Estimates for ideal, clean interfaces

At the ML-predicted r²SCAN+rVV10 level, Sm(0001)/Nb3Au(111) shows an interface separation energy of 3.23 J/m2.
At the ML-predicted r²SCAN+rVV10 level, Ge4As2Te7(0001)/SrO(100) shows an interface separation energy of 0.39 J/m2.
At the ML-predicted r²SCAN+rVV10 level, NbO(100)/Zr2Ni(101) shows an interface separation energy of 3.31 J/m2.
According to ML-predicted r²SCAN+rVV10, RuO2(100)/CaMg2Sb2(0001) (remark: this method failed a lab check: work of separation) has an interface separation energy of 1.69 J/m2.